Estimated by a model fitted to DFT

Crystal; Space group; System; Theory; Remark; Result
GaP; F-43m; vanadium hopping between interstitial positions, zinc-blende, q=+1; ML-r2SCAN meta-GGA; -; migration barrier 1.02 eV
θ-Al2O3; -; Mg replacing an Al atom paired with a Na interstitial; surrogate HSE06; -; binding energy, neutral complex from neutral partners 6.73 eV
β-Si3N4; P63/m; single Sb atom replacing Si directly beside Fe at a site normally held by Si; ML-predicted HSE06; -; association energy for Fe_Si(-1) + Sb_Si(+1) → Fe_Si–Sb_Si(0) 0.7 eV
bulk 2H-WSe2; -; single Cu atom replacing W and Re occupying one W site side by side; ML-predicted HSE06; -; binding energy of the pair in charge state -1 0.97 eV
monoclinic ZrO2; P21/c; Cl on O's site next to interstitial Be; surrogate HSE06; shallow levels aren't counted; ε(0/-1) − E_V 4.86 eV
SiC; F-43m; migration of interstitial Co, 3C, charge +3; ML-estimated r2SCAN; -; migration barrier 3.42 eV
GaSb; F-43m; Si_Ga-V_Ga pair carrying total charge +1, zinc-blende; estimated HSE06; -; rate-limiting migration barrier 1.96 eV
wurtzite ZnO; P63mc; Sr on the Zn site next to Zn on the O site; estimated HSE06; -; binding energy (positive if they attract) (Sr_Zn(0) + Zn_O(+2) → Sr_Zn–Zn_O(+2)) 0.42 eV
rock-salt MgO; -; Y atom occupying a Mg site beside a P atom occupying a Mg site; surrogate HSE06; -; binding energy when E_F lies at the conduction band's bottom 2.17 eV
Si-I; -; P on Si's site next to interstitial Si; surrogate HSE06; -; binding energy, neutral complex from neutral partners 1.24 eV
hafnon (HfSiO4); -; nearest-neighbor pair of Sn on the Si site and an In atom occupying a Si site; ML-predicted HSE06; shallow levels aren't counted; CBM-referenced depth of ε(+1/0) 6.83 eV
rutile GeO2; -; Sc at a Ge site beside Sb at a Ge site; surrogate HSE06; -; binding energy for E_F pinned at the valence band's top 0.12 eV
HfZrO4; Pc; Si_Zr-N_i complex, an ordered alloy; ML-estimated HSE06; shallow levels aren't counted; +5/+3 charge-state transition energy above the VBM 1.04 eV
wurtzite AlN; -; Cl_N substitution paired with a vacant Al site; estimated HSE06; -; binding energy of the complex formed via Cl_N(+2) + v_Al(-2) → Cl_N–v_Al(0) 4.38 eV
diamond (C); -; O substituting for C paired with Pd on the C sublattice at nearest-neighbour distance; ML-predicted HSE06; -; binding energy for E_F pinned at the conduction band's bottom 3.46 eV
TiC; Fm-3m; nitrogen migration by the vacancy mechanism, rock-salt, on Ti's site, paired with a vacancy of Ti; ML-predicted r2SCAN; -; long-range migration barrier 5.04 eV
ZrSiO4; I41/amd; Cl migration by the vacancy mechanism, zircon-type, on O's site, paired with a vacancy of O, charge +3; ML-r2SCAN; -; migration energy 2.81 eV
Ga2O3; C2/m; Co interstitial in the 0 charge state, β-phase; ML-predicted r2SCAN; -; migration barrier 0.11 eV
orthorhombic YF3; -; Ta atom at an interstitial site, q = +3; surrogate r2SCAN; -; migration barrier 1.91 eV
polar orthorhombic HfO2; -; vacancy-mediated N_O (V_O partner) in the +1 charge state; estimated HSE06; -; migration barrier 1.27 eV
Si2N2O; Cmc21; one P atom in place of a host N atom as a nearest neighbour of Ta substituting for Si; ML-estimated HSE06; -; binding energy with pair and constituents neutral 0.55 eV
zinc-blende InP; -; single Nb atom replacing In adjacent to Be at a site normally held by In; ML-predicted HSE06; -; binding energy for E_F pinned at the valence band's top 0.54 eV
h-BN; -; complex of a Ge atom occupying a B site and Re at a B site; surrogate HSE06; shallow levels aren't counted; (-1/-2) level measured from the valence band maximum 5.35 eV
zinc-blende BAs; -; nearest-neighbour pair of the La_B substitutional defect and the V_B defect; ML-HSE06; -; E_B (neutral) 1.23 eV
crystalline InGaZnO4, with Ga and Zn ordered in rows; -; complex of a single Zn interstitial and the S_O substitutional defect at nearest-neighbour separation; estimated HSE06; shallow levels aren't counted; E_C − ε(+4/+2) 2.51 eV
zinc-blende ZnSe; -; nearest-neighbor pair of W at a Zn site and Li replacing a Zn atom; ML-estimated HSE06; -; binding energy (positive if they attract) (Fermi level at mid-gap) 0.7 eV
anatase TiO2; -; nearest-neighbor pair of an extra, interstitial Na atom and Zn in place of one Ti atom; ML-HSE06; -; binding energy in the neutral charge state 2.85 eV
alpha-quartz SiO2; P3221; nearest-neighbour configuration of interstitial Li and Al on the Si sublattice; estimated HSE06; shallow levels aren't counted; E(+1/0) − E_VBM 0.31 eV
hexagonal La2O3; P-3m1; Mo_La-K_i pair; ML-predicted HSE06; shallow levels aren't counted; 0/-1 thermodynamic level (from VBM) 4.42 eV
Ge; Fd-3m; Se on the Ge site paired with a Ge vacancy, q = +1, diamond-cubic; ML-estimated r2SCAN; -; migration enthalpy 1.41 eV
rhombohedral LaAlO3; R-3c; Zn at a La site beside a Ge_Al substitution; ML-estimated HSE06; -; charge-conserving binding energy for Ge_Al(+1) + Zn_La(0) → Ge_Al–Zn_La(+1) 0.13 eV
CaF2; Fm-3m; Zr substituting for Ca beside a S_F substitution; ML-estimated HSE06; -; charge-conserving binding energy for S_F(+1) + Zr_Ca(+2) → S_F–Zr_Ca(+3) -0.29 eV